ML-DFT (r2SCAN) gives WDySb2 (Pnma) (remark: 4f levels left out) an estimated band gap of 0.00 eV.
ML-DFT (r2SCAN) gives LiO2C2 (Pnnm) an estimated band gap of 2.52 eV.